Zn<sub>4</sub>AlPTe<sub>4</sub> in I-4; ML-r2SCAN+rVV10; crystal binding energy relative to isolated atoms: 2.86 eV atom⁻¹
Y<sub>2</sub>ZnO<sub>4</sub> in I4/mmm; ML-HSE06; reflectivity below the band gap: 0.109